Values estimated by a neural network for known or invented materials (not simulated directly).

We ran ML-r²SCAN with hybrid band edges on a-Zr0.8Zn0.2O1.8 on Ge (remark: a learned potential made the glass; this method failed a lab check) and found that its electron barrier is 2.19 eV.

We ran ML-HSE06 + SOC on Al0.4375Ga0.5625As0.5625P0.4375/In0.3125Al0.6875As on Al0.5625Ga0.4375Sb(110) (remark: this method failed a lab check) and found that its electron barrier from the first layer into the second is 0.27 eV.

We ran ML-r²SCAN+rVV10 with HSE06 band edges on PrH2 (110) on top of CsHgF3 (110) (remark: this method failed a lab check; 4f levels left out) and found that its electron barrier is -0.09 eV.

We ran ML-r²SCAN, quasi-harmonic to first order on the Sc-Zr-Ti compound Sc3ZrTi [P6322] and found that its mean linear thermal expansion at 300 K by r2SCAN is 9.1 10⁻⁶/K.

When titanium tungsten aluminum carbide (Ti2W4Al3C3) [C2/c] is calculated with ML-r2SCAN, the estimated band gap is 0.00 eV.

We ran ML-r2SCAN on the (011) face of copper vanadium sulfide (Cu3V2S8) [P-1] (from the bulk band edges) and found that its ionization potential is 5.93 eV.

We ran ML-r2SCAN on barium tin germanide (BaSn3Ge) [P4/nmm] and found that its estimated band gap is 0.00 eV.

When tantalum palladium bromide (Ta3PdBr17) [Pnnm] is calculated with ML-r²SCAN+rVV10, the estimated band gap is 1.29 eV.

We ran ML-r2SCAN on the (100) face of Y-Pd compound Y4Pd [P2/m] and found that its surface energy is 0.99 J/m².

We ran ML-r²SCAN+rVV10 with HSE06 band edges on CuZn(110) on InTaO4(010) (wolframite structure) and found that its electron barrier is 1.84 eV.

We ran ML-r²SCAN+rVV10 with HSE06 band edges on the AuAl2 (111)–ML MoSSe (S side down) interface (remark: this method failed a lab check) and found that its electron barrier is 0.38 eV.

When the Ti2CCl2–ML MoTe2 interface is calculated with ML-r²SCAN+rVV10 with HSE06 band edges (remark: this method failed a lab check), the electron barrier is 0.96 eV.